Surrogate-model predictions

Calculations on a boron–silver defect pair (B(Si)–Ag(Si)) in c-silicon with surrogate HSE yield a binding energy E_b (energy released on pairing) for E_F = E_v + E_g/2 of 0.27 eV.
With estimated HSE, we obtain for a gallium–tantalum defect pair (Gaᵢ–Ta(Ga)) in wurtzite gallium nitride (P6₃mc) a binding energy E_b (energy released on pairing) for Ta(Ga)⁰ + Gaᵢ⁺¹ + e⁻ ⇌ (Ta(Ga)-Gaᵢ)⁰ of 1.55 eV.
With ML-HSE, we obtain for a beryllium–arsenic defect pair (Be(Al)–As(N)) in w-aluminum nitride a binding energy E_b (energy released on pairing) for As(N)⁺¹ + Be(Al)⁻¹ ⇌ (As(N)-Be(Al))⁰ of 1.66 eV.
With ML-HSE, we obtain for a nickel–beryllium defect pair (Niᵢ–Beᵢ) in zinc-blende indium phosphide a binding energy E_b (energy released on pairing) for n-type limit, E_F = E_c of 0.45 eV.
Calculations on a vanadium interstitial defect neighboring a carbon interstitial defect in cubic gallium phosphide with ML-estimated HSE yield a binding energy E_b (energy released on pairing) for Cᵢ⁻¹ + vanadiumᵢ⁰ ⇌ (Cᵢ-vanadiumᵢ)⁻¹ of 2.24 eV.
With surrogate HSE, we obtain for a chlorine–calcium defect pair (Clᵢ–Ca(Ga)) in beta-gallium oxide (C2/m) a binding energy E_b (energy released on pairing) for neutral defects of 2.86 eV.
With estimated HSE, we obtain for a hydrogen–boron defect pair (Hᵢ–B(W)) in 2H-tungsten disulfide (P6₃/mmc) a binding energy E_b (energy released on pairing) for B(W)⁻² + Hᵢ⁰ ⇌ (B(W)-Hᵢ)⁻² of 2.42 eV.
With surrogate HSE, we obtain for Sr on Si's site next to interstitial Cr in alpha-quartz SiO2 (P3221) a binding energy E_b (energy released on pairing) for Sr(Si)⁻² + Crᵢ⁰ ⇌ (Sr(Si)-Crᵢ)⁻² of 0.87 eV.